Na6SeO6 (R-3) | ML-r²SCAN + spin-orbit coupling | valence spin splitting: 0.0 meV
Cs₃Sb₂Br₉ (P3̄m1, #164) | ML-r²SCAN + spin-orbit coupling | valence spin splitting: 0.0 meV
Sr₂RuO₅ (I4mm, #107) | ML-r²SCAN + spin-orbit coupling | valence spin splitting: 1.1 meV
Na₂RaCl₄ (Pbam, #55) | ML-r²SCAN + spin-orbit coupling | valence spin splitting: 0.0 meV
Li4GeTe4 (P212121) | ML-r²SCAN + spin-orbit coupling | valence spin splitting: 12.8 meV
AgScCaSe₃ (Pnma, #62) | ML-r²SCAN + spin-orbit coupling | valence spin splitting: 0.0 meV
Sr₄Ni₃O₁₀ (Pbca, #61) | ML-r²SCAN + spin-orbit coupling | valence spin splitting: 0.0 meV
K₅Nb₂S₄Cl₉ (Immm, #71) | ML-r²SCAN + spin-orbit coupling | valence spin splitting: 0.0 meV
KAsOF₄ (Pc, #7) | ML-r²SCAN + spin-orbit coupling | valence spin splitting: 0.0 meV
AgCd₂GdF₈ (Cmmm, #65) | ML-r²SCAN + spin-orbit coupling | valence spin splitting: 0.0 meV
Rb2GaH3P4O14 (P21/c) | ML-r²SCAN + spin-orbit coupling | valence spin splitting: 0.0 meV
FrTlBr₂ (R3̄m, #166) | ML-r²SCAN + spin-orbit coupling | valence spin splitting: 0.0 meV
CsGaTeSe (Cc) | ML-r²SCAN + spin-orbit coupling | valence spin splitting: 11.7 meV
Rb₂TlRhF₆ (Fm3̄m, #225) | ML-r²SCAN + spin-orbit coupling | valence spin splitting: 0.0 meV
AgZn₂GaSe₂S₂ (Cm, #8) | ML-r²SCAN + spin-orbit coupling | valence spin splitting: 0.6 meV
AgHgSeCl (Pmma, #51) | ML-r²SCAN + spin-orbit coupling | valence spin splitting: 0.0 meV
Li3P2Au3Se8 (R-3c) | ML-r²SCAN + spin-orbit coupling | valence spin splitting: 0.0 meV
Ca4P3 (Pbam) | ML-r²SCAN + spin-orbit coupling | valence spin splitting: 0.0 meV
NaLi₂GdAs₂ (P3̄m1, #164) | ML-r²SCAN + spin-orbit coupling | valence spin splitting: 0.0 meV
K₂TiS₆O₂₁ (P3̄, #147) | ML-r²SCAN + spin-orbit coupling | valence spin splitting: 0.0 meV
GeAs₂O₇ (C2, #5) | ML-r²SCAN + spin-orbit coupling | valence spin splitting: 0.0 meV
Ba₂Sr₃Ge₅O₁₅ (Pc, #7) | ML-r²SCAN + spin-orbit coupling | valence spin splitting: 0.0 meV
In₂(SH)(TeH) (Pmc2₁, #26) | ML-r²SCAN + spin-orbit coupling | valence spin splitting: 1.6 meV
CsRbPdF₆ (P1̄, #2) | ML-r²SCAN + spin-orbit coupling | valence spin splitting: 0.0 meV
CsRbYGaSeS₅ (Cc, #9) | ML-r²SCAN + spin-orbit coupling | valence spin splitting: 0.8 meV
CsScSiSe4 (P21/m) | ML-r²SCAN + spin-orbit coupling | valence spin splitting: 0.0 meV
SrSb2F12 (C2) | ML-r²SCAN + spin-orbit coupling | valence spin splitting: 0.5 meV
Sr₂NBr (R3̄m, #166) | ML-r²SCAN + spin-orbit coupling | valence spin splitting: 0.0 meV
CsMg2UTl2F11 (Immm) | ML-r²SCAN + spin-orbit coupling | valence spin splitting: 0.0 meV
Ba₂ZnCl₆ (P2₁/c, #14) | ML-r²SCAN + spin-orbit coupling | valence spin splitting: 0.0 meV
Ca₃MgBr₆F₂ (C2/m, #12) | ML-r²SCAN + spin-orbit coupling | valence spin splitting: 0.0 meV
CuPS (Pmn2₁, #31) | ML-r²SCAN + spin-orbit coupling | valence spin splitting: 0.4 meV